# Output of a DFT surrogate for possibly hypothetical materials (not calculations)

rhombohedral In1 La2 Ni16 (space group R3m, No. 160) by ML-r2SCAN → heat of formation -0.14 eV atom⁻¹
trigonal Au1 Pd2 Sn2 (space group P3m1, No. 156) by ML-r2SCAN → estimated energy gap 0.00 eV
Ni13In2 (space group P-1) by ML-r2SCAN → compression modulus 184 GPa
amorphous Ti oxynitride with 46% N by ML-r2SCAN+rVV10 (remark: a learned potential made the glass) → mass per unit volume 4.21 g/cm^3
trigonal lead metatantalate (PbTa<sub>2</sub>O<sub>6</sub>) (space group P-31m, No. 162), at T = 300 K by ML-r2SCAN → isotopically pure κ<sub>ph</sub> 2.39 W/mK
non-crystalline Sb<sub>0.57</sub>Te<sub>0.36</sub>Si<sub>0.07</sub> by ML-r2SCAN+rVV10 (remark: a learned potential made the glass) → formation energy 0.07 eV atom⁻¹
monolayer MoSe<sub>2</sub>/TiTe<sub>2</sub> interface by ML-r2SCAN+rVV10 with HSE06 band edges (remark: this method failed a lab check) → barrier height Φ<sub>Bn</sub> 1.15 eV
non-crystalline Sn<sub>0.44</sub>Si<sub>0.34</sub>Ge<sub>0.22</sub>O<sub>x</sub> by ML-r2SCAN+rVV10 (remark: a learned potential made the glass) → mass per unit volume 4.41 g/cm^3
monoclinic As1 Be1 P1 Sn1 (space group Cc, No. 9), Zn<sub>Sn</sub> center by an ML model of the study of a defect (r2SCAN, against HSE06's band edges) (remark: further charges may be stable) → energy of formation of the defect with the Fermi energy at the gap centre, in the growth limit that favours it 0.61 eV
monoclinic Ag3 Ga1 Ge1 Np2 O10 (space group C2/c, No. 15) by ML-r2SCAN → estimated energy gap 0.86 eV
non-crystalline Y<sub>0.94</sub>Hf<sub>0.06</sub>O<sub>1.53</sub> by ML-r2SCAN+rVV10 (remark: a learned potential made the glass) → Young's modulus 114 GPa
rhombohedral O8 Pb1 V3 Zn2 (space group R-3m, No. 166) by ML-r2SCAN+U → m<sub>h</sub> 4.2 mₑ
monoclinic Ge23 N32 Ti1 (space group C2/m, No. 12), v<sub>N</sub> center by ML-r2SCAN with HSE06 band edges (remark: further charges may be stable) → charge-state transition level (0/-1) referenced to the VBM 2.67 eV
RuLa/a-HfO<sub>2</sub> gate stack by ML-r2SCAN (remark: a learned potential made the glass; this method failed a lab check) → eWF 3.31 eV
CaMg2 on 3C-SiC(001) by ML-r2SCAN with HSE06 band edges (remark: this method failed a lab check) → barrier height Φ<sub>Bn</sub> 0.45 eV
non-crystalline S<sub>0.62</sub>Ge<sub>0.15</sub>In<sub>0.15</sub>Ag<sub>0.08</sub> by ML-r2SCAN (remark: a learned potential made the glass) → static dielectric constant ε<sub>0</sub> 12.3
non-crystalline Ta<sub>0.69</sub>Ga<sub>0.31</sub>O<sub>2.19</sub> by ML-r2SCAN+rVV10 (remark: a learned potential made the glass) → formation energy -2.77 eV atom⁻¹
non-crystalline aluminum silicon titanium oxynitride (Al<sub>0.49</sub>Si<sub>0.48</sub>Ti<sub>0.03</sub>O<sub>1.276</sub>N<sub>0.319</sub>) by ML-r2SCAN (remark: a learned potential made the glass) → formation energy -2.59 eV atom⁻¹
amorphous SiO2/HfO2 with an oxide layer of 75% Sr and 25% La by ML-r2SCAN (remark: a learned potential made the glass; this method failed a lab check; the HfO2 is largely crystalline) → change in threshold voltage -1.059 V
monoclinic C<sub>16</sub>H<sub>12</sub>CoCl<sub>2</sub>O<sub>4</sub> (space group Cc, No. 9) by ML-r2SCAN+rVV10 → estimated energy gap 1.61 eV
rhombohedral Be17 Zr2(10-14) surface (space group R-3m, No. 166) by ML-r2SCAN+rVV10 → workfunction 4.35 eV
tetragonal Cl1 N1 Pu1 (space group P4/nmm, No. 129) by ML-r2SCAN+rVV10 → electron effective mass m* 3.4 mₑ
Os(0001) on BaO-ended BaZrO3(001) (cubic perovskite structure) by ML-r2SCAN+rVV10 with HSE06 band edges → barrier height Φ<sub>Bn</sub> 2.42 eV
Cu2FeGeO4 (space group I-42m) by ML-r2SCAN (remark: without LO-TO splitting) → highest phonon wavenumber at q = 0 (without LO–TO splitting) 717 1/cm
monoclinic Ge1 Rh1 Te4(31-1) surface (space group C2/m, No. 12) by ML-r2SCAN → E<sub>surf</sub> 0.30 J/m2
triclinic O14 P4 Rh2 Sr1(-112) surface (space group P-1, No. 2), from the bulk band edges by ML-r2SCAN → ionization energy 6.66 eV
non-crystalline Ba<sub>0.46</sub>La<sub>0.32</sub>Ge<sub>0.22</sub>O<sub>1.38</sub> by ML-r2SCAN+rVV10 (remark: a learned potential made the glass) → formation energy -3.02 eV atom⁻¹
amorphous Ge24Si7Se37Te32 by ML-r2SCAN+D3 (remark: a learned potential made the glass) → estimated E<sub>g</sub> (without band tails) 1.26 eV
hexagonal C1 Sb3 Ti5(0001) surface (space group P6<sub>3</sub>/mcm, No. 193) by ML-r2SCAN → workfunction 3.44 eV
Au (100) on a ZnSb (100) substrate by ML-r2SCAN+rVV10 (remark: this method failed a lab check) → interfacial work of separation 1.53 J/m2
orthorhombic Ba1 Cu1 Fe4 O7 (space group Pbam, No. 55) by ML-r2SCAN+U → electron effective mass m* 11.5 mₑ
cubic Al2 Ca3 O12 Si3 (space group Ia-3d, No. 230) by ML-r2SCAN (remark: without LO-TO splitting) → highest phonon wavenumber at q = 0 (without LO–TO splitting) 985 1/cm